Surrogate-model predictions

Calculations on body-centered cubic Ta(100) on top of trigonal Mg3Sb2(0001) with ML-predicted r2SCAN+rVV10 (remark: this method failed a lab check: work of separation) yield a work of separation of 2.2 J/m².
With ML-predicted r2SCAN+rVV10, we obtain for cubic TiW(100) [bcc (100)] on top of CsCl-type TiTc(110) a work of separation of 4.6 J/m².
Calculations on F-43m ZnSe(111)A on R-3m KTbS2(0001) with ML-predicted r2SCAN+rVV10 yield a work of separation of 0.3 J/m².
Calculations on bcc Cr(110) on top of trigonal GeO2(10-11) with ML-predicted r2SCAN+rVV10 (remark: this method failed a lab check: work of separation) yield a work of separation of 2.9 J/m².
Calculations on Pnma TiSi(001) on I41/a SrAu2O4(112) with ML-predicted r2SCAN+rVV10 (remark: this method failed a lab check: work of separation) yield a work of separation of 3.6 J/m².
With ML-predicted r2SCAN+rVV10, we obtain for P21/c Ca3WO6(001) on P21/c Pb2O3(10-1) a work of separation of 1.3 J/m².
With ML-predicted r2SCAN+rVV10, we obtain for hexagonal WC(10-10) on top of rhombohedral Ni3Se2(01-12) a work of separation of 1.7 J/m².
Calculations on orthorhombic TiGe2(010) on top of trigonal TiTe2(0001) with ML-predicted r2SCAN+rVV10 yield a work of separation of 0.6 J/m².
With ML-predicted r2SCAN+rVV10, we obtain for defect chalcopyrite ZnAl2Se4(100) on top of rhombohedral La4Ti3O12(10-14) a work of separation of 0.9 J/m².
Calculations on cubic LaNi2(111) on top of rhombohedral YOF(0001) with ML-predicted r2SCAN+rVV10 (remark: this method failed a lab check: work of separation) yield a work of separation of 0.6 J/m².
With ML-predicted r2SCAN+rVV10, we obtain for orthorhombic IrGe(011) on top of tetragonal TlInTe2(100) (remark: this method failed a lab check: work of separation) a work of separation of 0.8 J/m².
Calculations on Fm-3m Ag(110) on R-3m CaGa2As2(11-20) with ML-predicted r2SCAN+rVV10 (remark: this method failed a lab check: work of separation) yield a work of separation of 1.3 J/m².
With ML-predicted r2SCAN+rVV10, we obtain for tetragonal Fe2B(101) on top of cubic CsF(110) (remark: this method failed a lab check: work of separation) a work of separation of 0.6 J/m².
Calculations on P42/mnm TaO2(100) on P4/mbm V3B2(100) with ML-predicted r2SCAN+rVV10 yield a work of separation of 2.5 J/m².
With ML-predicted r2SCAN+rVV10, we obtain for tetragonal Zr9S2(001) on top of CsCl-type TiTc(100) a work of separation of 5.5 J/m².
With ML-predicted r2SCAN+rVV10, we obtain for A15 W(100) on top of hexagonal NbSe2(0001) a work of separation of 2.3 J/m².
Calculations on Be(0001) on HfO2(100) (polar orthorhombic hafnia structure) with ML-predicted r2SCAN+rVV10 (remark: this method failed a lab check: a work of adhesion's change between two substrates) yield a work of separation of 1.2 J/m².
With ML-predicted r2SCAN+rVV10, we obtain for Pn-3m SiC2N4(100) on I4/mmm OsAl2(001) a work of separation of 1.2 J/m².
Calculations on P21/m Nb2Se3(10-1) on Fm-3m Rb2O(100) with ML-predicted r2SCAN+rVV10 (remark: this method failed a lab check: work of separation) yield a work of separation of 0.5 J/m².
Calculations on orthorhombic InGaN2(010) [wurtzite (10-10)] on top of B1 LiF(100) with ML-predicted r2SCAN+rVV10 yield a work of separation of 0.7 J/m².
Calculations on orthorhombic Ni2Si(001) on top of tetragonal NbP(103) with ML-predicted r2SCAN+rVV10 yield a work of separation of 3.1 J/m².
Calculations on tetragonal FePt(001) on top of monoclinic Ga2O3(100) with ML-predicted r2SCAN+rVV10 (remark: this method failed a lab check: work of separation) yield a work of separation of 1.1 J/m².
Calculations on monoclinic TiO(001) on top of hexagonal Re(10-10) with ML-predicted r2SCAN+rVV10 yield a work of separation of 3.6 J/m².
Calculations on hexagonal Ti3Se4(10-10) on top of delafossite PtCoO2(11-20) with ML-predicted r2SCAN+rVV10 yield a work of separation of 2.1 J/m².
Calculations on body-centered cubic Nb(110) on top of hexagonal Co(0001) with ML-predicted r2SCAN+rVV10 yield a work of separation of 4.7 J/m².
With ML-predicted r2SCAN+rVV10, we obtain for the Si-terminated A15-type Mo3Si(110)–Rh(001) interface (remark: this method has passed no lab check, and failed one on pairs that react) a work of separation of 5 J/m².
Calculations on P63/mmc Zr(10-11) on Fddd TiGe2(111) with ML-predicted r2SCAN+rVV10 yield a work of separation of 3.5 J/m².
With ML-predicted r2SCAN+rVV10, we obtain for tetragonal Mo5Si3(110) on top of cubic LaPd3(110) a work of separation of 3.4 J/m².
With ML-predicted r2SCAN+rVV10, we obtain for cubic GaP(100) on top of pyrochlore La2Sn2O7(100) a work of separation of 3.1 J/m².
With ML-predicted r2SCAN+rVV10, we obtain for α-CaF2(110) on top of orthorhombic CaSnO3(010) a work of separation of 1.2 J/m².
With ML-predicted r2SCAN+rVV10, we obtain for orthorhombic Pd3S(001) on top of cubic KBr(110) (remark: this method failed a lab check: work of separation) a work of separation of 0.7 J/m².
With ML-predicted r2SCAN+rVV10, we obtain for P63/mmc Zn(0001) on Fd-3m LiGa(110) a work of separation of 1.4 J/m².